Estimated by a model fitted to DFT

crystal, method, remark, work of separation [J m⁻²]
Sr2Ge (010) [Pnma]/CdAs2 (100) [I4_122], ML-estimated r²SCAN+rVV10, -, 1.54
Cmcm La3TaO7(001) on Fm-3m SnTe(110), ML-estimated r²SCAN+rVV10, -, 0.67
Cmc21 MoP2(010) on I41/a CaWO4(001), ML-estimated r²SCAN+rVV10, this method failed a lab check: work of separation, 0.28
TaB (001) [Cmcm]/RbTmS2 (10-14) [R-3m], ML-estimated r²SCAN+rVV10, this method failed a lab check: work of separation, 1.37
CaH2 (001) [Pnma]/Zn2V2O7 (110) [C2/m], ML-estimated r²SCAN+rVV10, -, 1.11
NbIr3 (100) [Pm-3m]/Pt2Si3 (10-10) [P6_3/mmc], ML-estimated r²SCAN+rVV10, -, 4.37
Al (100) [Fm-3m]/Cr3Si (100) [Pm-3n], ML-estimated r²SCAN+rVV10, -, 3.54
Pnma IrSi(101) on Fm-3m Co(110), ML-estimated r²SCAN+rVV10, -, 3.85